formula; method; remark; electron barrier height [eV]
F-terminated diamond(001)/Ni3Si interface; ML-r2SCAN with HSE06 band edges; this method failed a lab check; 1.62
InAlAs2(001)/Y2In interface; ML-r2SCAN with HSE06 band edges; this method failed a lab check; 0.14
α-Ga2O3(0001)/Yb interface; ML-r2SCAN with HSE06 band edges; this method failed a lab check; -0.08
ZrB12 on ZnO(0001); ML-r2SCAN with HSE06 band edges; this method failed a lab check; -0.77
Si(001)/PtPb4 interface, with Sb segregated at the interface; ML-r2SCAN with HSE06 band edges; this method failed a lab check; 0.52
O-terminated diamond(111)/Sc5Si3 interface; ML-r2SCAN with HSE06 band edges; this method failed a lab check; 3.57
AlN(000-1)/Ta2Ni interface; ML-r2SCAN with HSE06 band edges; this method failed a lab check; 2.34
ZnO(000-1)/TaNi2 interface; ML-r2SCAN with HSE06 band edges; this method failed a lab check; 0.22